Neural-network predictions for materials that may not exist (not calculations).

compound & symmetry & system & method & remark & (+/0) donor level above the valence band [eV] \\
\hline
Tl4(TeO3)3 & P31 & O vacancy & ML-DD-RSH-CAM & further charges may be stable & 2.24 \\
zinc orthotitanate (Zn$_{2}$TiO$_{4}$) & P4$_{3}$22 & Cl on the O site (Cl$_{O}$) & ML-HSE & further charges may be stable & 3.58 \\
Ag$_{2}$MgHfO$_{4}$ & C2/m & Ag vacancy (V$_{Ag}$) & ML-HSE & further charges may be stable & 0.06 \\
Bi2Si3O9 & P63/m & Sm on Bi's site & ML-r²SCAN with HSE06 band edges & further charges may be stable; 4f levels left out & 0.51 \\